- Y2TaO5 (space group Cm): ML-r²SCANh static εr 18.0
- paraelectric K2SeO4: ML-r²SCAN static εr 6.7
- Al2V4O13 (space group C2/m, #12): ML-r²SCAN+U static εr 31.0
- Pd2Fe2O7 (space group Fd-3m, #227): ML-r²SCAN static εr 23.5